Surrogate-model predictions

Calculations on a film of cubic SrHg(110) on L12 HfIr₃(111) with ML-predicted r2SCAN+rVV10 yield a work of separation of 2.5 J/m².
Calculations on a film of monoclinic CuAl(001) on tetragonal BaNb₇O₉(001) with ML-predicted r2SCAN+rVV10 yield a work of separation of 1.4 J/m².
With ML-predicted r2SCAN+rVV10, we obtain for a film of orthorhombic ScGe(001) on skutterudite CoSb₃(110) (remark: this method failed a lab check: work of separation) a work of separation of 1.8 J/m².
With ML-predicted r2SCAN+rVV10, we obtain for a film of cubic Cu₃Au(111) on cubic Fe₃O₄(111) a work of separation of 2.4 J/m².
Calculations on a film of hexagonal Pd₂Si(112̄1) on tetragonal Ta₅Ge₃(110) with ML-predicted r2SCAN+rVV10 yield a work of separation of 3.8 J/m².
With ML-predicted r2SCAN+rVV10, we obtain for a film of tetragonal Ti₄O₅(101) on hexagonal NbB₂(101̄1) a work of separation of 2.9 J/m².
Calculations on a film of hexagonal Pd₂Si(101̄0) on tetragonal NbP(001) with ML-predicted r2SCAN+rVV10 yield a work of separation of 4.4 J/m².
With ML-predicted r2SCAN+rVV10, we obtain for Im-3m W(111) on P6/mmm LaGa2(0001) a work of separation of 4.3 J/m².
Calculations on Fm-3m Co2MnGe(110) on Fm-3m Cu(110) with ML-predicted r2SCAN+rVV10 yield a work of separation of 3.3 J/m².
With ML-predicted r2SCAN+rVV10, we obtain for a film of rhombohedral CdCl₂(0001) on trigonal Te(101̄0) a work of separation of 0.2 J/m².
Calculations on a film of hexagonal FeSn(0001) on trigonal ZrTe₂(0001) with ML-predicted r2SCAN+rVV10 yield a work of separation of 0.7 J/m².
With ML-predicted r2SCAN+rVV10, we obtain for a film of trigonal TiS₂(0001) on hexagonal BeO(0001)A a work of separation of 0.3 J/m².
Calculations on a film of orthorhombic Fe₃Al₂Si₄(010) on orthorhombic Pd₂B(101) with ML-predicted r2SCAN+rVV10 yield a work of separation of 3 J/m².
With ML-predicted r2SCAN+rVV10, we obtain for Fdd2 PtF4(010) on R-3c IrF3(01-12) a work of separation of 1.3 J/m².
With ML-predicted r2SCAN+rVV10, we obtain for a film of hexagonal Ru₂B₃(101̄0) on cubic LaMg₂(110) a work of separation of 3.1 J/m².
Calculations on Pm-3m Ca3SnO(110) on Pm-3m Ca3PN(110) with ML-predicted r2SCAN+rVV10 yield a work of separation of 2 J/m².
Calculations on Y(0001) on Mg-ended KMgF3(001) (cubic perovskite structure) with ML-predicted r2SCAN+rVV10 (remark: this method failed a lab check: a work of adhesion's change between two substrates) yield a work of separation of 0.6 J/m².
With ML-predicted r2SCAN+rVV10, we obtain for a film of hexagonal InGaO₃(101̄0) on cubic SrZrO₃(100) a work of separation of 1.4 J/m².
With ML-predicted r2SCAN+rVV10, we obtain for a film of orthorhombic Ca₂Si(001) on pyrochlore Ca₂Ta₂O₇(100) a work of separation of 1.8 J/m².
With ML-predicted r2SCAN+rVV10, we obtain for a film of orthorhombic V₆Si₅(110) on fcc Cu(110) a work of separation of 3.2 J/m².
Calculations on a film of tetragonal Ti₅Te₄(110) on orthorhombic ZrPtGe(100) with ML-predicted r2SCAN+rVV10 yield a work of separation of 2 J/m².
With ML-predicted r2SCAN+rVV10, we obtain for Pnnm RuSb2(010) on Fm-3m RbF(100) a work of separation of 0.2 J/m².
Calculations on a film of Mn5Si3-type Y₅Si₃(101̄0) on NaTl-type LiGa(110) with ML-predicted r2SCAN+rVV10 yield a work of separation of 1.9 J/m².
Calculations on a film of L21 Co₂MnAl(100) on orthorhombic HfSi₂(010) with ML-predicted r2SCAN+rVV10 yield a work of separation of 4.4 J/m².